# Neural-network predictions for possibly hypothetical materials (not calculations)

compound; space group; system; method; result
AuGaTeS; Cc; -; ML-r2SCAN+rVV10; Tr(κ_L)/3 of the isotopically pure material at 300 K (BTE, r2SCAN functional) 0.89 W/m-K
BeGa2GeN4; I-42m; temperature: 300; ML-r2SCAN; Tr(κ_L)/3 of the isotopically pure material at 300 K (BTE, r2SCAN functional) 90 W/m-K
CdAl2SiP4; Cc; temperature: 300; ML-r2SCAN; Tr(κ_L)/3 of the isotopically pure material at 300 K (BTE, r2SCAN functional) 18.6 W/m-K
TlCuPSe4; C2/c; at a temperature of 300 K; ML-r2SCAN; lattice thermal conductivity κ_pure of isotopically pure material 0.37 W/m-K
SrSeO3·2H2O; P21/c; at 300 K; ML-r2SCAN+U; lattice thermal conductivity κ_pure of isotopically pure material 1.55 W/m-K
Cs4GaMgBi4; Pnma; temperature: 300; ML-r2SCAN; Tr(κ_L)/3 of the isotopically pure material at 300 K (BTE, r2SCAN functional) 0.270 W/m-K
AgVS2; I-42d; -; ML-r2SCAN; Tr(κ_L)/3 of the isotopically pure material at 300 K (BTE, r2SCAN functional) 0.95 W/m-K
Sr3Si2As4; C2/c; -; ML-r2SCAN; Tr(κ_L)/3 of the isotopically pure material at 300 K (BTE, r2SCAN functional) 3.15 W/m-K
HfZr2O6; I41/amd; -; ML-r2SCAN; Tr(κ_L)/3 of the isotopically pure material at 300 K (BTE, r2SCAN functional) 7.3 W/m-K
K2Li19AlC9Cl12; P3m1; temperature: 300; ML-r2SCAN; Tr(κ_L)/3 of the isotopically pure material at 300 K (BTE, r2SCAN functional) 2.22 W/m-K
Nb2Co2GaTl; P1; at a temperature of 300 K; ML-r2SCAN; lattice thermal conductivity κ_pure of isotopically pure material 7.6 W/m-K
Sr3PbH2; Cmcm; temperature: 300; ML-r2SCAN+rVV10; Tr(κ_L)/3 of the isotopically pure material at 300 K (BTE, r2SCAN functional) 1.56 W/m-K